| formula | method | remark | ρ [g/cc] |
|---|---|---|---|
| melt-quenched amorphous aluminum-arsenic-selenium (36 at.% Al, 18 at.% As and 46 at.% Se) | ML-r2SCAN+rVV10 | a learned potential made the glass | 3.92 |
| melt-quenched amorphous Y₁₃.₁Hf₁₁.₆Zr₆.₉Al₄.₇O₆₃.₇ | ML-r2SCAN+rVV10 | a learned potential made the glass | 6.50 |
| melt-quenched amorphous Hf₁₄.₈Sc₁₀.₇Al₅.₉La₅.₆O₆₃ | ML-r2SCAN+rVV10 | a learned potential made the glass | 6.62 |
| amorphous Si46Al44P10 oxide | ML-r2SCAN+rVV10 | a learned potential made the glass | 2.48 |
| melt-quenched amorphous phosphorus-tellurium (14 at.% P and 86 at.% Te) | ML-r2SCAN+rVV10 | a learned potential made the glass | 5.45 |
| amorphous Si89Ca11 oxynitride with 26% N | ML-r2SCAN+rVV10 | a learned potential made the glass | 2.57 |
| melt-quenched amorphous Ti₂₉.₃Zn₆O₆₄.₇ | ML-r2SCAN+rVV10 | a learned potential made the glass | 4.16 |
| amorphous As40Ga22S38 | ML-r2SCAN+rVV10 | a learned potential made the glass | 3.92 |
| melt-quenched amorphous silicon-arsenic-antimony-selenium (10 at.% Si, 15 at.% As, 4 at.% Sb and 71 at.% Se) | ML-r2SCAN+rVV10 | a learned potential made the glass | 4.11 |
| amorphous Fe69Ta31 oxide | ML-r2SCAN+rVV10 | a learned potential made the glass | 6.39 |
| melt-quenched amorphous Si₂₉.₃Te₄O₆₆.₇ | ML-r2SCAN+rVV10 | a learned potential made the glass | 2.66 |
| melt-quenched amorphous Si₁₇.₃Zr₆.₄Ta₅.₈Nb₂.₆O₆₈.₁ | ML-r2SCAN+rVV10 | a learned potential made the glass | 3.93 |